Surrogate-model predictions

{"formula": "SiC", "sg": "P63mc", "case": "Ni migration by the vacancy mechanism, 4H, on Si's site, paired with a vacancy of Si, charge -1", "xc": "surrogate r2SCAN", "migration barrier [eV]": 3.27}